Machine-learning estimates, not calculations

## AsGa, Zn_Ga–Li_Ga pair
estimated hybrid DFT (HSE06) results
remark: shallow levels aren't counted
E(-2/-3) - E_VBM: 0.73 eV

## cubic In2O3, N_O–As_O pair
surrogate hybrid DFT (HSE06) results
binding energy for As_O^{+3} + N_O^{+2} -> (As_O–N_O)^{+5} (positive = bound): 1.27 eV

## α-Al2O3 in R-3c, C on O's site next to Li on Al's site
ML-estimated hybrid DFT (HSE06) results
remark: shallow levels aren't counted
E(+1/0) - E_VBM: 3.27 eV

## tetragonal O2Zr, sodium diffusing interstitially, q=+1
estimated DFT (r2SCAN) results
migration barrier: 1.51 eV

## 4H-SiC in P63mc, Hf on Si's site next to Mg on Si's site
ML-estimated hybrid DFT (HSE06) results
binding energy for Hf_Si^{0} + Mg_Si^{+1} -> (Hf_Si–Mg_Si)^{+1} (positive = bound): -0.04 eV

## rutile O2Sn in #136, Hf_Sn–Be_Sn pair
surrogate hybrid DFT (HSE06) results
binding energy for neutral defects (positive = bound): 0.5 eV

## zinc-blende GeSi, Sn_Si–Ga_Ge pair, alloy with ordered site occupancy
estimated hybrid DFT (HSE06) results
binding energy for E_F at midgap (positive = bound): 0.02 eV

## cubic diamond (C), Y_C–Te_C pair
ML-estimated hybrid DFT (HSE06) results
binding energy for neutral defects (positive = bound): 3.71 eV